Surrogate-model predictions

Within ML-estimated HSE06, a magnesium atom occupying a silicon site next to zirconium on the carbon site in 4H-SiC (remark: shallow levels aren't counted) is found to have a E(0/-1) − E_VBM of 1.85 eV.

Within surrogate HSE06, In in place of one Hf atom beside a B_Hf substitution in monoclinic HfO2 (space group P21/c) (remark: shallow levels aren't counted) is found to have a transition level above valence band (-2/-3) of 5.44 eV.

A Cu_i interstitial paired with interstitial F in corundum (Al2O3) was studied in surrogate HSE06, where its neutral-state association energy equals 6.66 eV.

Within estimated HSE06, a Co atom at an interstitial site paired with a Mn interstitial in silicon (remark: shallow levels aren't counted) is found to have a position of the +1/0 level above the VBM of 0.81 eV.